# Properties predicted by machine learning for real and hypothetical materials (not first-principles results)

Crystal  Space group  System  Theory  Remark  Result
monoclinic Ca2 Sb4 Si1  C2/m, monoclinic  -  ML-DFT (r2SCAN)  -  E_form -0.51 eV/atom
Li3YS3  R-3  (11-20) surface, from the bulk band edges  ML-hybrid DFT (HSE06)  -  valence band maximum below the vacuum level 5.98 eV
Cs2NaIrF6  Fm-3m  -  ML-DFT (r2SCAN)  -  E_form -2.54 eV/atom
rhombohedral In4 Mg1 Ni2  R-3m, rhombohedral  -  ML-DFT (r2SCAN)  -  B0 76 GPa
monoclinic Ba1 Sb2 V2  C2/m, monoclinic  -  ML-DFT (r2SCAN)  -  plasma frequency ωp 1.43 eV
hexagonal K3Sb  -  substitutional Te on the Sb site  ML-hybrid DFT (HSE06)  further charges may be stable  (+/0) CTL above the VBM 0.97 eV
lanthanum oxybromide (001) (P4/nmm)/CuScS2(11-20) (P3m1) stack  -  -  ML-r²SCAN+rVV10  this method failed a lab check  work of separation W_sep 0.33 J/m^2
triclinic Mo1 O12 U3  P-1, triclinic  (001) facet  ML-r²SCAN+U+rVV10  -  valence band maximum below the vacuum level 8.39 eV
Cu3Au(111) on top of tin dioxide (110)  -  -  ML-r²SCAN+rVV10 with HSE06 band edges  -  electron barrier height -0.15 eV
potassium tantalate/potassium metaantimonate heterojunction on a (001) GdScO3 substrate  -  -  an ML model of a dielectric-dependent hybrid + SOC  this method failed a lab check  VBM of KTaO3 relative to KSbO3 0.10 eV
orthorhombic Nb1 Te3 Tl1  Cmc2_1, orthorhombic  (310) facet  ML-r²SCAN+rVV10  -  WF 4.80 eV
Ba4CaF10  I4/m  -  ML-DFT (r2SCAN)  -  CBM effective mass 0.57 m_0